Calculated results with some random noise added

approximate HSE06 predicts that the H_i defect and a single B atom replacing Si side by side in 4H-SiC has a binding energy (positive if they attract) (B_Si(-1) + H_i(0) → B_Si–H_i(-1)) of 1.39 eV.
approximate HSE06 predicts that substitutional Al on the C site directly beside a single Be atom replacing C in diamond (C) has a 0/-1 charge-state transition energy above the VBM of 1.55 eV.
approximate HSE06 predicts that the 1NN complex of B substituting for Al with the N interstitial in wurtzite AlN (P63mc) has a E_B (neutral) of 1.83 eV.
approximate HSE06 predicts that C substituting for N immediately neighbouring an extra H atom between lattice sites in bulk hexagonal BN has a binding energy (positive if they attract) (C_N(-1) + H_i(+1) → C_N–H_i(0)) of 3.15 eV.